Machine-learning estimates for known or invented materials (not first-principles results)

ML-r2SCAN+rVV10 with HSE06 band edges gives orthorhombic CoB(210) on a rhombohedral Zn2SiO4(21-31) substrate (remark: this method failed a lab check) a Schottky barrier to the conduction band of 1.63 eV.
ML-hybrid DFT (HSE06) gives GdIn2O4 [C2/c] a high-frequency relative permittivity of 4.78.
ML-r2SCAN with HSE06 band edges gives OsB2 on GaSb(110) (remark: this method failed a lab check) a Schottky barrier to the conduction band of 0.20 eV.
ML-DFT (r2SCAN) predicts that an IrSn/Ga2AsP(110) stack has a specific interfacial energy of 0.72 J m⁻².
ML-DFT (r2SCAN) gives Al11Fe4Pd9 [Cmmm, orthorhombic] a ΔHf of -0.66 eV atom⁻¹.
ML-DFT (r2SCAN) predicts that a (112)-oriented surface of Cu2Mg2Sm [I4/mmm, tetragonal] has a WF of 3.61 eV.
ML-r2SCAN+rVV10 gives a (001)-oriented surface of Ba2GeSb2 [P21/c, monoclinic] (from the bulk band edges) an ionization energy of 3.31 eV.
ML-r2SCAN+rVV10 gives tetragonal PbTiO3(100) deposited on tetragonal BaSrTi2O6(100) [perovskite (110)] (remark: this method failed a lab check) an interfacial work of separation of 1.87 J m⁻².
ML-DFT (r2SCAN) gives melt-quenched amorphous Ti-doped GeO2 (6 cation % Ti) (remark: a learned potential made the glass) a predicted bandgap with tail states of 3.80 eV.
ML-r2SCAN+rVV10 gives As3EuSc2 [P-3m1, trigonal] a predicted electronic band gap of 0.00 eV.
ML-DD-RSH-CAM with r2SCAN's spin-orbit coupling predicts that LiPr2OsO6 [P21/c] (remark: 4f levels left out) has a predicted electronic band gap of 2.86 eV.
ML-DFT (r2SCAN) gives GaLaSi2 [P-3m1, trigonal] an intraband plasma frequency of 4.10 eV.
ML-r2SCAN+rVV10 with HSE06 band edges predicts that monolayer phosphorene supported on Pd(111) (remark: this method failed a lab check) has a Schottky barrier to the conduction band of 0.50 eV.
ML-r2SCAN+rVV10 with HSE06 band edges predicts that Bi(0001) on top of NaF(110) (rock salt structure) has a Schottky barrier to the conduction band of 4.17 eV.
ML-HSE06+SOC gives the Si0.09375Ge0.90625/ZnSe heterojunction grown on InP(001) (remark: this method failed a lab check) a valence band offset Ev(first layer) − Ev(second layer) of 1.38 eV.
ML-r2SCAN+U+rVV10 predicts that SrO2 [Pbcn] has a predicted electronic band gap of 3.77 eV.
ML-DFT (r2SCAN) predicts that the a-SiO2/a-HfO2 heterostructure with a ternary oxide interlayer of 75 cation% Tb and 25 cation% Sn (remark: a learned potential made the glass; this method failed a lab check; the HfO2 is largely crystalline) has a Vth change of -0.333 V.
ML-DFT (r2SCAN) gives TbPt2In [Pnma] a ΔHf of -1.04 eV atom⁻¹.
ML-DFT (r2SCAN) predicts that Fr2Rb2PrTmGe8 [R-3m] has a B0 of 25.5 GPa.
ML-r2SCAN+U gives the (10-1) surface of Bi4Ti3O12 [C2/m] an ionization energy of 5.75 eV.
ML-DFT (r2SCAN) gives a (100)-oriented surface of Ge2Hf2Li [P4/mbm, tetragonal] a specific surface energy of 1.45 J m⁻².
ML-r2SCAN+rVV10 with HSE06 band edges predicts that I4/mmm SnF4(001) on R-3m TlBiS2(0001) has a valence band offset Ev(film) − Ev(substrate) of -5.58 eV.
ML-hybrid DFT (HSE06) predicts that amorphous As77Sc23 oxynitride with 9% N (remark: a learned potential made the glass) has a predicted bandgap with tail states of 4.09 eV.
ML-r2SCAN+D3 gives melt-quenched amorphous S-Te-Sb-As (33 at.% Te, 23 at.% Sb and 5 at.% As, balance S) (remark: a learned potential made the glass) a predicted electronic band gap ignoring tail states of 1.15 eV.
ML-DFT (r2SCAN) predicts that Cu2F9PdRb3 [P4/mmm, tetragonal] has a me* of 1.94 m_e.
ML-r2SCAN+rVV10 gives P63/mmc La(0001) on Pbam PbZrO3(100) (remark: this method failed a lab check) an interfacial work of separation of 1.79 J m⁻².
ML-DFT (r2SCAN) predicts that CoGaTa [Amm2, orthorhombic] has a predicted electronic band gap of 0.00 eV.
ML-r2SCAN+rVV10 predicts that Fe4In2O9 [P-1, triclinic] has a predicted electronic band gap of 1.60 eV.
ML-r2SCAN+rVV10 gives Ba3NpRb3S7 [C2/m, monoclinic] a me* of 6.3 m_e.
ML-hybrid DFT (HSE06) predicts that Al3Bi9B2O21 [P-43n] has a predicted electronic band gap of 3.87 eV.
ML-hybrid DFT (HSE06) gives B14H3N15Na2O4P2 [P-1, triclinic] a predicted electronic band gap of 5.74 eV.
ML-DFT-PBEsol gives Pt3V2Zn [P4/mmm, tetragonal] a B0 of 237 GPa.